ML estimates for known or invented materials (not calculations):

According to ML-DFT (r2SCAN), Pb in Pt at 600 K has a ΔG_seg (bulk → GB) of -0.58 eV.

At the ML-r2SCAN+rVV10 level, Al2As4Te3Zn2Zr [P-3m1] shows a formation enthalpy of -0.50 eV/atom.